Machine-learning estimates for possibly hypothetical materials (not simulated directly)

Formula	Space group	System	Theory	Remark	Ionization potential [eV]
(110) cubic NbSmHg2O6 surface	#225	from the bulk band edges	ML-r²SCAN	4f levels left out	6.20
(001) monoclinic Sn2K6O7 surface	#14	from the bulk band edges	ML-r²SCAN	-	4.29
(011) RhInO3 perovskite surface	-	from the bulk band edges	ML-HSE06	-	5.67
(210) orthorhombic PbMn2O4 surface	#55	from the bulk band edges	ML-HSE06	-	4.98